Predictions of a model fitted to DFT for known or invented materials (not calculations):

BiMnRb [C2/m] (at T = 300 K) was studied in ML-r²SCAN, where its isotopically pure lattice thermal conductivity equals 1.29 W/(m K).
Ba5As3F [I4/mcm] was studied in ML-r2SCAN and r2SCAN+rVV10, where its electronic permittivity equals 7.99.
a-Si–Al–Sc–O–N (21.7 at.% Si, 9.7 at.% Al, 7.4 at.% Sc, 46 at.% O and 15.3 at.% N) was studied in ML-r²SCAN (remark: a learned potential made the glass), where its formation energy equals -2.58 eV/atom.
Within ML-DD-RSH-CAM, a missing Cu atom (v_Cu) in Cu2GaInTe4 [I-4] (remark: further charges may be stable) is found to have a transition level above valence band (0/-1) of 0.01 eV.
Within ML-r²SCAN, lead in platinum at 750 K is found to have a free energy of segregation to grain boundaries of -0.55 eV.
Within ML-r2SCAN+rVV10 with HSE06 band edges, HfSiS/1L GaSe (remark: this method failed a lab check) is found to have an electron barrier of 1.40 eV.
B and Co on each other's sites in B2Co3 [Cmc21] (charge: 0) was studied in ML-r²SCAN, where its energy to exchange two nearby atoms equals 3.07 eV.
AgAu2Cs6I3 [C2/m] was studied in ML-r2SCAN+rVV10, where its electron effective mass equals 0.66 m_e.
Within ML-r²SCAN, the (114) surface of CoAlB [I-4m2] is found to have a work function of 4.68 eV.
A Cr substitutional on S (Cr_S) in P2S6Zn [C2/c] was studied in ML-r2SCAN with HSE06 band edges (remark: further charges may be stable), where its transition level above valence band (+1/0) equals 1.00 eV.
amorphous Pr0.8Al0.2O1.5 on 4H-SiC was studied in ML-r2SCAN with hybrid band edges (remark: a learned potential made the glass; this method failed a lab check; 4f levels left out), where its electron barrier equals 0.31 eV.
a-Zn0.8La0.2O1.1/GaN was studied in ML-r2SCAN with hybrid band edges (remark: a learned potential made the glass; this method failed a lab check), where its electron barrier equals -0.15 eV.